{"compound": "YNaCs₂H₆(111) slab", "space_group": "Fm3̄m", "method": "ML-r2SCAN meta-GGA", "surface energy [J/m²]": 0.27}
{"compound": "ZrAgSbO₅", "space_group": "C2/c", "system": "Zr-site vacancy (V_Zr), defect formation energy minimized over growth conditions", "method": "ML-r²SCAN with HSE06 band edges", "remark": "further charges may be stable", "formation energy with Fermi level in mid gap [eV]": 3.20}
{"compound": "amorphous S30Bi14Se56", "method": "ML-r²SCAN+rVV10", "remark": "a learned potential made the glass", "formation energy [eV/atom]": 0.01}
{"compound": "SbAsO₃", "space_group": "C2/m", "system": "temperature: 300", "method": "ML-r²SCAN+rVV10", "mean lattice thermal conductivity with one isotope of each element at 300 K by the Boltzmann equation in r2SCAN [W/(m K)]": 2.19}
{"compound": "MoIn16Al16Sb31", "space_group": "Cmm2", "system": "In vacancy, in the growth that favours it most", "method": "ML-r²SCAN with HSE06 band edges", "remark": "further charges may be stable", "formation energy with Fermi level in mid gap [eV]": 1.78}
{"compound": "aluminum lithium strontium oxide glass (Li/(Al+Li+Sr) = 0.22, Sr/(Al+Li+Sr) = 0.11)", "method": "ML-r2SCAN meta-GGA", "remark": "a learned potential made the glass", "static dielectric constant": 8.6}
{"compound": "Ti2AlC on GaSb(001)", "method": "ML-r2SCAN meta-GGA", "interface energy [J/m²]": 0.27}
{"compound": "crystalline TaVN₂ on a-ZrO₂", "method": "ML-r2SCAN meta-GGA", "remark": "a learned potential made the glass", "unrelaxed work of separation [J/m²]": 2.52}
{"compound": "GaSb₃Te₈Se₂(001) slab", "space_group": "P1̄", "method": "ML-r²SCAN+rVV10", "ionization potential [eV]": 5.10}
{"compound": "S-Sb-Se glass (23 at.% Sb and 8 at.% Se, balance S)", "method": "ML-r²SCAN+D3", "remark": "a learned potential made the glass", "formation energy [eV/atom]": -0.04}
{"compound": "Rh(111) in contact with Pd₂Si(0001) (Fe2P type)", "method": "ML-r²SCAN+rVV10", "remark": "this method failed a lab check", "work of separation [J/m²]": 3.73}
{"compound": "Ir₂RhV(100) slab", "space_group": "Amm2", "method": "ML-r2SCAN meta-GGA", "work function [eV]": 4.94}